Be5Zn10Cr2W3N20 (space group Cm), temperature: 300 by ML-r2SCAN -> isotopically pure average lattice thermal conductivity at 300 K (r2SCAN, BTE) 20.2 W/mK
K7U5Si4O24 (space group P-1) by ML-HSE06 -> predicted electronic band gap 3.28 eV
BP(001)–GdB6 interface by ML-r2SCAN -> specific interfacial energy 1.49 J/m²
cubic Laves phase YPt2(111) grown on rhombohedral Bi2Te2Se(0001) by ML-r²SCAN+rVV10 (remark: this method failed a lab check) -> separation work 1.65 J/m²
KInCr2O8 (space group R-3) by ML-r2SCAN -> B_0 25.5 GPa
monolayer MoSe2 on NiTe2 by ML-r²SCAN+rVV10 with HSE06 band edges (remark: this method failed a lab check) -> φ_Bn 0.80 eV
Sc8As6Se (space group P4mm) by ML-r2SCAN -> rigidity modulus 58 GPa
KPr(SeO4)2 (space group P21/c) by ML-r2SCAN -> ε_∞ 2.83
BiVO4 (space group I41/amd) by ML-r2SCAN -> ε_s 53.9
Y2Se2S (space group Immm), at 300 K by ML-r²SCAN+rVV10 -> lattice contribution to thermal conductivity in the isotopically pure limit 7.8 W/mK
amorphous aluminum-arsenic-selenium (38 at.% Al, 19 at.% As and 43 at.% Se) by ML-r²SCAN with HSE06's shift (remark: a learned potential made the glass; this method failed a lab check) -> predicted band gap energy by the Tauc method 2.28 eV
NbGa (space group Cmcm) by ML-r2SCAN -> average linear thermal expansivity at T = 300 K 8.1 10⁻⁶/K
Ti4Sn4PdW2Se12 (space group Pm) by ML-r2SCAN (remark: without LO-TO splitting) -> maximum zone-center phonon frequency (no LO-TO splitting) 306 1/cm
bismuth (space group R-3m), W as a dilute alloying solute by ML-r²SCAN+rVV10 -> heat of solution with respect to the pure elemental solute 3.96 eV
Cd0.5625Zn0.4375Se/In0.1875Al0.8125As0.625Sb0.375 heterojunction grown on GaAs(110) by ML-HSE06 + spin-orbit coupling (remark: this method failed a lab check) -> hole barrier from Zn0.4375Cd0.5625Se into In0.1875Al0.8125As0.625Sb0.375 -1.10 eV
Hf6Al2N (space group Fm-3m) by ML-r2SCAN -> unscreened plasma frequency 2.47 eV
AlVSi7O18 (space group P1), hydrogen at an interstitial site by ML-HSE06 (remark: further charges may be stable) -> (0/1-) defect level above the top of the valence band 4.54 eV
yttrium hafnate (space group Fd-3m), native yttrium interstitial, in the growth that favours it most by ML-r²SCAN with HSE06 band edges (remark: further charges may be stable) -> ΔH_f (E_F = E_VBM + E_g/2) 0.68 eV
Cu(111)/monolayer MoSi2N4 by ML-r²SCAN+rVV10 with HSE06 band edges (remark: this method failed a lab check) -> φ_Bn 0.60 eV
GaAlF6 (space group R-3), S on F's site by ML-HSE06 (remark: further charges may be stable) -> (0/1-) defect level above the top of the valence band 6.13 eV
BiCuPdS3 (space group P212121), bismuth-site vacancy by ML-r²SCAN with HSE06 band edges (remark: further charges may be stable) -> (0/1-) defect level above the top of the valence band 0.35 eV
TiCr2In2TeO10 (space group P2) by ML-r²SCAN, quasi-harmonic to first order -> mean linear thermal expansion coefficient at 300 K from r2SCAN 5.7 10⁻⁶/K
CaCdSe (space group P-62m), (11-21) surface by ML-r2SCAN -> surface energy γ 0.51 J/m²
a-InPO4/4H-SiC by ML-r²SCAN with hybrid band edges (remark: a learned potential made the glass; this method failed a lab check) -> conduction band offset (barrier for electrons) 0.12 eV